Estimated by a model fitted to DFT

According to surrogate HSE06, a complex of Nb substituting for Zr and a Li_i interstitial in monoclinic ZrO2 (P21/c) has an equilibrium binding energy at the host's own trapped hole's level of -0.05 eV.
At the surrogate HSE06 level, the O_C-Sr_C complex in 3C-SiC (F-43m) shows a neutral-state association energy of 2.89 eV.
According to estimated HSE06, a single S atom replacing P paired with Ga occupying one In site at nearest-neighbour distance in zinc-blende InP (F-43m) has a neutral-state association energy of -0.03 eV.
According to estimated HSE06, As on Hf's site next to a vacancy of Hf in baddeleyite-type HfO2 has a stabilization energy of the pair in As_Hf(-3) + v_Hf(-4) → As_Hf–v_Hf(-7) of -1.52 eV.
According to ML-predicted HSE06, interstitial H and the Be-on-In substitution side by side in bixbyite In2O3 (Ia-3) has a binding energy of the neutral pair of 2.57 eV.
At the ML-estimated HSE06 level, the B_Hf-F_O pair in Hf0.5Zr0.5O2 in hafnia's polar orthorhombic form, with Hf and Zr in alternate (001) planes shows a stabilization energy of the pair in B_Hf(-1) + F_O(+1) → B_Hf–F_O(0) of 0.83 eV.
At the surrogate HSE06 level, tellurium at an arsenic site beside lutetium in place of one indium atom in CuAu-I ordered InGaAs2 (P-4m2) (an ordered alloy) shows a binding energy (positive if they attract) (Lu_In(0) + Te_As(+1) → Lu_In–Te_As(+1)) of 0.03 eV.
According to ML-estimated HSE06, the H_i-N_i pair in α-Al2O3 has a complex binding energy, H_i(+1) + N_i(+1) → H_i–N_i(+2) of 0.23 eV.
According to surrogate HSE06, Te on S's site next to interstitial Co in zinc-blende ZnS has a binding energy of the -1 complex of 0.26 eV.
At the ML-HSE06 level, the first-neighbour pair formed by Si at an interstitial site and Al at a site normally held by Ge in zinc-blende SiGe (F-43m) (an ordered alloy) shows a binding energy (Fermi level at the valence band's top) of 1.35 eV.
At the ML-estimated HSE06 level, the Ga_W-Cu_i pair in 2H-WS2 shows a binding energy (positive if they attract) (Fermi level at the valence band's top) of 0.66 eV.
According to ML-estimated HSE06, the O vacancy next to the Lu_Zn substitutional defect in crystalline InGaZnO4, with Ga and Zn ordered in rows has a neutral complex dissociation energy of -0.11 eV.
At the ML-HSE06 level, As in place of one N atom paired with substitutional Mo on the Al sublattice in wurtzite AlN (P63mc) shows a stabilization energy of the pair in As_N(0) + Mo_Al(+1) → As_N–Mo_Al(+1) of 0.81 eV.
According to ML-HSE06, a vacancy left by a missing Be atom directly beside the Si-on-Be substitution in bromellite (BeO) has a binding energy (positive if they attract) (between neutral defects) of 11.48 eV.
According to surrogate HSE06, Be on Si's site next to a vacancy of N in Si2N2O (Cmc21) has a binding energy (positive if they attract) (Be_Si(+1) + v_N(+1) → Be_Si–v_N(+2)) of 3.19 eV.
According to ML-HSE06, the V_N-Cr_i complex in cubic BN has a binding energy (positive if they attract) (v_N(-1) + Cr_i(0) → v_N–Cr_i(-1)) of 4.75 eV.